Estimates, from a fitted model

Table. ML-estimated atomic volume Ω [Å³].
MnH5C2O4Cl is 10.9
ErSiAs2 is 21
Na3SrC2ClO6 [Fd-3] is 14.3
monoclinic Tl5VP2O8F2 [P21/c] is 16.9
HfBiRh is 21
Li3H2RuO6 is 10.6
MgTi(PO4)2 is 11.8
GeTi3 is 16.3
Sr8Mn7O21 is 12.1
TbYb2Ge4OsAu2 is 19.6
hexagonal AlCo2 [P63/mmc] is 11.7
W3H15C3Br4N3 is 12.4
Ba3ErIr2O9 [P63/mmc] is 14.5
Cs3BaFe4F17 is 16.9
Gd3Ca2V3O14 is 13.6
TiZn4Ga12AgO24 is 10.9
CsNdCo4SiB is 17.5
K2Sr7Al6F34 is 13.5
Cs2NiCl6 is 29
BaMg1.95Zn0.05As2 is 27
RbZnCuF6 is 13.9
MgNbNi is 16.0
LiCa4(GaN2)3 is 13.2
BaGeN2 is 16.3